Estimates, from a fitted model

Room-temperature ML-estimated Debye characteristic temperature of Ca₀.₅₄Eu₀.₄₆Pd₃P: 212 kelvin
RT ML-estimated enthalpy of formation of AlCdF₅: -3.18 eV/atom
Here, Nb₀.₇₇Mo₀.₂₃ has an ML-estimated Debye temperature of 301 K.
Q: What is the ML-estimated electron work function of Ca₃BPb (Pm3̄m, No. 221)?
A: 4.30 eV.
ScCr2 shows an ML-estimated melting temperature of around 1706 kelvin.
The room-temperature ML-estimated fundamental gap of Sr₁.₉₉Ca₀.₀₁NiWO₆ is 2.78 eV.
Dy₃GaO₇ displays an ML-estimated linear thermal expansion coefficient of 9.0 ppm/K.
Note that the room-temperature ML-estimated volume per atom of ZrFe₀.₂Cr₀.₈Si is 15.76 Å³.